Surrogate-model predictions for possibly hypothetical materials.

## tetragonal Ca2 Pt3 Ru1 Si4 (space group P-4m2)
ML-r2SCAN results
Fermi-level DOS including spin-orbit effects: 0.329 per eV per atom

## monoclinic Ru2 Si2 Y1 (space group C2/m)
ML-r2SCAN results
electronic density of states at the Fermi level N(EF): 0.432 per eV per atom

## rhombohedral Al2 Pt5 (space group R-3m)
ML-r2SCAN results
real part of the dielectric constant at a wavelength of 633 nm: -6.5

## hexagonal Ba1 Pd1 Y2 (space group P63/mmc)
ML-r2SCAN results
reflection dip wavelength λ_dip: 433 nm

## Ga12O17 (space group P-1)
ML-r2SCAN shifted to the HSE06 gap results
estimated absorption edge offset above Eg: 0.345 eV

## CaLa6YAl3Au5 (space group P4/mmm)
ML-r2SCAN results
ε2 at 5 eV excluding the intraband (Drude) term: 6.54

## NiP3/CdS (0001) Schottky junction
ML-r2SCAN with HSE06 band edges results
remark: this method failed a lab check
Schottky barrier Φp: 1.88 eV

## Nb3WTe2S6 (space group Imm2)
ML-r2SCAN results
ρ_calc: 5.81 g/cm3

## Sr8Mg4Cu6N3 (space group P1)
ML-r2SCAN results
max. plasma freq.: 2.77 eV

## rhombohedral Ca1 La2 O6 Sn1 (space group R3)
ML-r2SCAN shifted to the HSE06 gap results
ideal solar cell efficiency η (thickness L = 0.5 μm, direct absorption): 0.0 %

## orthorhombic B4 S13 Se3 Sr4 (space group Cmm2)
ML-r2SCAN results
wavenumber of the most intense infrared band: 783 cm⁻¹

## tetragonal Ca1 Ga2 O4 (space group I41/amd)
ML-r2SCAN results
Pugh's ratio B/G: 2.72

## monoclinic C9H17NO6 (space group P21)
ML-r2SCAN+rVV10 shifted to the HSE06 gap results
absorption coefficient at 589 nm from direct transitions: 0.0 per μm

## tetragonal Cd2 Ge1 Sb4 Sn1 (space group I-4), Ge-site vacancy (V(Ge)), optimal growth conditions for forming the defect
ML-r2SCAN with HSE06 band edges results
remark: further charges may be stable
formation energy in the 0 charge state with the Fermi level at the valence band maximum: 1.35 eV

## monoclinic Cu2 P1 Se3 Te1 Zn1 (space group Cm)
ML-r2SCAN results
square of the maximum thickness-mode electromechanical coupling factor: 0.18 %

## Hf3Mg3ScCuPd24 (space group P21/m)
ML-r2SCAN results
absorption cross section per unit volume of a small sphere in water from 700 to 1350 nm: 6.08 μm²/μm³